Task: estimate the ML-r2SCAN result for Ba2Hf5U2C3S2 in Fmm2.
Answer: ε2^inter(0.5 eV) 38.9

Task: estimate the ML-r2SCAN result for barium calcium copper nitride (Ba3Ca9Cu4N8) in Immm.
Answer: ε2^inter(0.5 eV) 5.4